P41212 SiO2(101) on Cm AlGa3N4(010) [wurtzite (11-20)] was studied in ML-r2SCAN+rVV10 with HSE06 band edges, where its valence offset (film less substrate) equals -2.06 eV. Within ML-r2SCAN+rVV10 with HSE06 band edges, Fd-3m Si(100)/Fm-3m KI(110) is found to have a valence offset (film less substrate) of 2.40 eV. Within ML-r2SCAN+rVV10 with HSE06 band edges, Fm-3m SnF$_3$(110)/P4/nmm PrOBr(001) (remark: 4f levels left out) is found to have a valence offset (film less substrate) of -0.36 eV. Within ML-r2SCAN+rVV10 with HSE06 band edges, I4mm Pb$_2$ZrTiO$_6$(110) [perovskite (100)]/I-42d CuBS$_2$(110) is found to have a valence offset (film less substrate) of -0.23 eV.